Estimates for ideal, clean interfaces

Crystal, Functional, Work of interfacial separation [J/m²]
Pm-3m SrHg(111) on P63/mmc Hf3Al3C5(0001), surrogate r2SCAN+rVV10, 1.9
Cmcm CrB(010) on a Pm-3m SrTl(110) substrate, surrogate r2SCAN+rVV10, 2.3
R3m Sb2TeSe2(0001) on a F-43m ZnSe(111)A substrate, surrogate r2SCAN+rVV10, 0.3
Pnma Pd3B(010) on Pmmn CuTe(001), surrogate r2SCAN+rVV10, 1.3